Surrogate-model predictions

estimated r2SCAN+rVV10 predicts that SiSe2 (110) on a LiF (100) substrate has a W_sep of 0.18 J m-2. estimated r2SCAN+rVV10 gives BP (111)B on a MoSe2 (0001) substrate a W_sep of 0.45 J m-2. estimated r2SCAN+rVV10 predicts that BaTiF6 (10-10) on an Ag2BaSnS4 (001) substrate has a W_sep of 0.49 J m-2. estimated r2SCAN+rVV10 gives Lu (0001) on a NdTe (100) substrate a W_sep of 1.62 J m-2. estimated r2SCAN+rVV10 predicts that Pnma CoB(001) on I-42m V3S(101) has a W_sep of 4.39 J m-2. estimated r2SCAN+rVV10 gives Pd3S (111) on a Ti3Al (10-10) substrate a W_sep of 4.15 J m-2. estimated r2SCAN+rVV10 predicts that MoP (10-11) on a HfB2 (11-20) substrate has a W_sep of 3.66 J m-2. estimated r2SCAN+rVV10 predicts that F-43m GaAs(111)A on R-3m SrUO4(01-12) has a W_sep of 1.33 J m-2. estimated r2SCAN+rVV10 gives YB2 (10-10) on a Cd (10-10) substrate a W_sep of 2.34 J m-2. estimated r2SCAN+rVV10 gives a film of CuAu (101) on MgCO3 (10−14) (calcite type) (remark: this method failed a lab check: a work of adhesion's change between two substrates) a W_sep of 0.57 J m-2. estimated r2SCAN+rVV10 gives Ag(001) on Re-ended ReB2(0001) (rhenium diboride structure) (remark: this method has passed no lab check, and failed one on pairs that react) a W_sep of 3.03 J m-2. estimated r2SCAN+rVV10 gives Ga (001) on a NbGa3 (001) substrate a W_sep of 2.33 J m-2. estimated r2SCAN+rVV10 predicts that YAg (100) on a NaHoS2 (10-14) substrate (remark: this method failed a lab check: work of separation) has a W_sep of 1.54 J m-2. estimated r2SCAN+rVV10 predicts that MoSi2 (001) on a CaF2 (111) substrate (remark: this method failed a lab check: work of separation) has a W_sep of 0.53 J m-2. estimated r2SCAN+rVV10 gives F-43m NiMnSb(111) on P63/mmc PtSn(10-10) a W_sep of 2.5 J m-2. estimated r2SCAN+rVV10 gives LaRh (111) on a Pt (111) substrate a W_sep of 3.65 J m-2. estimated r2SCAN+rVV10 gives RbAu (100) on a MgAl2O4 (100) substrate a W_sep of 1.61 J m-2. estimated r2SCAN+rVV10 predicts that DyH2 (110) on a HfSiO4 (101) substrate (remark: this method failed a lab check: work of separation) has a W_sep of 1.91 J m-2. estimated r2SCAN+rVV10 gives P63/mmc Nd(0001) on C2/m Zn2V2O7(021) (remark: this method failed a lab check: work of separation) a W_sep of 2.79 J m-2. estimated r2SCAN+rVV10 predicts that Rh (110) on a Nb3Ge (110) substrate has a W_sep of 5.8 J m-2. estimated r2SCAN+rVV10 predicts that K3OI (100) on a Sr2TiO4 (001) substrate has a W_sep of 1.03 J m-2. estimated r2SCAN+rVV10 gives SrMg (100) on a WTe2 (001) substrate a W_sep of 1.17 J m-2. estimated r2SCAN+rVV10 predicts that Sn (101) on a MnF2 (100) substrate (remark: this method failed a lab check: work of separation) has a W_sep of 0.42 J m-2. estimated r2SCAN+rVV10 gives Pt (111) on a Ti3AlC (100) substrate a W_sep of 5.33 J m-2.